Properties predicted by machine learning for real and hypothetical materials (not calculations):

Within ML-DFT (r2SCAN), lanthanum manganese germanide (LaMn4Ge6) [No. 121] is found to have an unscreened free-electron (Drude) plasma energy of 1.83 eV.
Within ML-DFT (r2SCAN), V3Al intermetallic [No. 123] is found to have an unscreened free-electron (Drude) plasma energy of 2.55 eV.
Within ML-DFT (r2SCAN), MoIr4Ga intermetallic [No. 216] is found to have an unscreened free-electron (Drude) plasma energy of 4.14 eV.
niobium magnesium antimonide (Nb4MgSb2) [No. 140] was studied in ML-DFT (r2SCAN), where its unscreened free-electron (Drude) plasma energy equals 2.44 eV.
Y4InGeTe2 [No. 10] was studied in ML-r2SCAN+rVV10, where its unscreened free-electron (Drude) plasma energy equals 2.65 eV.
SiIr5Zn4 [No. 123] was studied in ML-DFT (r2SCAN), where its unscreened free-electron (Drude) plasma energy equals 6.50 eV.
CaMg5Sn2 intermetallic [No. 71] was studied in ML-DFT (r2SCAN), where its unscreened free-electron (Drude) plasma energy equals 2.84 eV.
Within ML-DFT (r2SCAN), Sc4MgPtIn2 intermetallic [No. 166] is found to have an unscreened free-electron (Drude) plasma energy of 2.46 eV.
niobium nickel silicide (Nb3NiSi3) [No. 12] was studied in ML-DFT (r2SCAN), where its unscreened free-electron (Drude) plasma energy equals 2.70 eV.
Y8Ge3AsTe4 [No. 166] was studied in ML-r2SCAN+rVV10, where its unscreened free-electron (Drude) plasma energy equals 2.74 eV.
Pr2Ir5Sn intermetallic [No. 63] was studied in ML-DFT (r2SCAN), where its unscreened free-electron (Drude) plasma energy equals 2.46 eV.
Sc3CrGa3Ru2 intermetallic [No. 12] was studied in ML-DFT (r2SCAN), where its unscreened free-electron (Drude) plasma energy equals 2.56 eV.